## orthorhombic Rb$_3$Sn$_2$SbF$_{12}$ (space group Pna2$_1$)
ML-r2SCAN results
ion-clamped dielectric constant: 2.39

## monoclinic ZnGaSe$_2$ (space group Pm)
ML-HSE06 results
ion-clamped dielectric constant: 6.31

## triclinic FeInV$_2$O$_8$ (space group P$\bar{1}$)
ML-HSE06, on the structure from r²SCAN+U results
ion-clamped dielectric constant: 4.59

## orthorhombic CaTi$_2$O$_5$ (space group Cmcm)
ML-HSE06, on the structure from r²SCAN results
ε$_∞$ (HSE06): 4.26

## monoclinic HfTa$_2$O$_7$ (space group C2/c)
ML-HSE06 results
ion-clamped dielectric constant: 4.45

## tetragonal Cu$_4$MnO$_5$ (space group I4/m)
ML-r²SCAN+U and HSE06 results
ion-clamped dielectric constant: 6.32

## orthorhombic RbBa$_2$BiTe (space group Pnma)
ML-r²SCAN and r²SCAN+rVV10 results
ion-clamped dielectric constant: 6.15

## tetragonal GeTeSe (space group I4$_1$/acd)
ML-HSE06 results
ion-clamped dielectric constant: 7.46

## Ba7Ca9In2O19 (space group Fd-3m)
ML-PBEsol results
ion-clamped dielectric constant: 4.13

## tetragonal Sb$_2$S$_5$ (space group I$\bar{4}$)
ML-r2SCAN results
r2SCAN electronic dielectric constant: 6.72

## hexagonal Ga$_3$Al$_2$N$_5$ (space group P$\bar{6}$m2)
ML-r²SCANh results
ion-clamped dielectric constant: 4.80

## monoclinic FrNaMg$_2$Ge$_4$O$_{10}$F$_2$ (space group C2/m)
ML-PBEsol results
ion-clamped dielectric constant: 2.93

## Li4Ti6Te5O26 (space group Pbcn)
ML-r²SCANh results
ion-clamped dielectric constant: 4.45

## triclinic CeTi$_7$O$_{16}$ (space group P1)
ML-HSE06 results
ion-clamped dielectric constant: 5.52

## monoclinic C$_2$H$_4$N$_4$ (space group Pm)
ML-r2SCAN results
r2SCAN electronic dielectric constant: 2.38

## rhombohedral NH$_4$Be$_2$(AlO$_3$)F$_2$ (space group R3)
ML-r²SCAN and r²SCAN+rVV10 results
ion-clamped dielectric constant: 2.30

## monoclinic Cs$_2$CaSiSeS$_3$ (space group Cm)
ML-r2SCAN results
r2SCAN electronic dielectric constant: 3.78

## tetragonal PbV$_4$O$_9$ (space group P4/n)
ML-r²SCAN+U and HSE06 results
ion-clamped dielectric constant: 4.49

## Cs2EuP4O12 (space group I-4)
ML-HSE06 results
ion-clamped dielectric constant: 2.37

## triclinic Li$_3$La$_3$Zn$_2$Pt$_2$S$_{10}$ (space group P$\bar{1}$)
ML-r2SCAN results
ion-clamped dielectric constant: 6.75

## monoclinic BaSr$_2$V$_2$O$_8$ (space group P2$_1$/c)
ML-HSE06 results
ion-clamped dielectric constant: 3.31

## monoclinic CsO$_3$ (space group P2$_1$/c)
ML-r²SCAN and HSE06 results
ion-clamped dielectric constant: 2.37

## rhombohedral Ba$_3$(PO$_4$)Br$_3$ (space group R3)
ML-HSE06 results
ion-clamped dielectric constant: 2.94

## hexagonal Ba$_3$LaPdIrO$_9$ (space group P6$_3$mc)
ML-HSE06 results
ion-clamped dielectric constant: 5.20

## AgAlTi2O6 (space group I222)
ML-HSE06 results
ion-clamped dielectric constant: 4.06

## trigonal TiMnV$_3$O$_8$ (space group P3)
ML-HSE06 results
ion-clamped dielectric constant: 6.26

## monoclinic Sr$_3$Ga$_3$N$_5$ (space group C2/c)
ML-HSE06 results
ion-clamped dielectric constant: 5.24

## orthorhombic CuInHfS$_4$ (space group Imma)
ML-r2SCAN results
r2SCAN electronic dielectric constant: 9.3

## rhombohedral NaPF$_6$ (space group R$\bar{3}$)
ML-HSE06 results
ion-clamped dielectric constant: 1.86

## orthorhombic LiSr$_3$Sb$_2$Cl (space group Pnma)
ML-HSE06 results
ion-clamped dielectric constant: 6.85

## Fe3SbSe3 (space group Cm)
ML-r2SCAN results
ion-clamped dielectric constant: 15.1

## monoclinic Li$_2$(SeO$_4$)(TeO$_3$) (space group P2$_1$)
ML-r2SCAN results
ion-clamped dielectric constant: 2.96